triclinic Sn$_{2}$PbF$_{6}$ (space group P$\bar{1}$), $\mathrm{V_{F}}$ by ML-DD-RSH-CAM (remark: further charges may be stable) => E(0/−) - E$_{VBM}$ 3.95 eV
monoclinic HfCu$_{2}$Te$_{2}$Se (space group C2/m), $\mathrm{Ca_{Hf}}$ by ML-DFT-HSE06 (remark: further charges may be stable) => E(0/−) - E$_{VBM}$ 0.00 eV
orthorhombic ZrCa$_{2}$O$_{4}$ (space group Pbam), $\mathrm{Li_{Ca}}$ by ML-DFT-HSE06 (remark: further charges may be stable) => E(0/−) - E$_{VBM}$ 0.64 eV
rhombohedral Al$_{4}$CdSb$_{4}$Se (space group R3m), $\mathrm{V_{Cd}}$ by ML-DFT-HSE06 (remark: further charges may be stable) => E(0/−) - E$_{VBM}$ 0.23 eV
triclinic Cs$_{4}$Te$_{3}$SeS$_{2}$ (space group P$\bar{1}$), $\mathrm{Cs_{Te}}$ by ML-DD-RSH-CAM (remark: further charges may be stable) => E(0/−) - E$_{VBM}$ 1.20 eV
monoclinic Al$_{5}$P$_{3}$Te$_{3}$ (space group Cc), $\mathrm{Al_{P}}$ by ML-r2SCAN with HSE06 band edges (remark: further charges may be stable) => E(0/−) - E$_{VBM}$ 0.70 eV
rhombohedral Ga$_{4}$ZnAs$_{4}$S (space group R3m), $\mathrm{As_{S}}$ by ML-r2SCAN with HSE06 band edges (remark: further charges may be stable) => E(0/−) - E$_{VBM}$ 0.00 eV
CH5NTeZn (space group Pbca), interstitial N by ML-DFT-HSE06 (remark: further charges may be stable) => E(0/−) - E$_{VBM}$ 1.85 eV
monoclinic GeO$_{2}$ (space group Cc), $\mathrm{Si_{Ge}}$ by ML-r2SCAN with HSE06 band edges (remark: further charges may be stable) => E(0/−) - E$_{VBM}$ 5.80 eV
Ag2Zn3F8 (space group C2/m), Se on F's site by ML-r2SCAN with HSE06 band edges (remark: further charges may be stable) => E(0/−) - E$_{VBM}$ 2.02 eV
cubic BAs (space group F$\bar{4}$3m), $\mathrm{O_{As}}$ by ML-r2SCAN with HSE06 band edges (remark: further charges may be stable) => E(0/−) - E$_{VBM}$ 1.36 eV
tetragonal SnBa$_{2}$O$_{4}$ (space group I4/mmm), $\mathrm{Ta_{Sn}}$ by ML-r2SCAN with HSE06 band edges (remark: further charges may be stable) => E(0/−) - E$_{VBM}$ 4.43 eV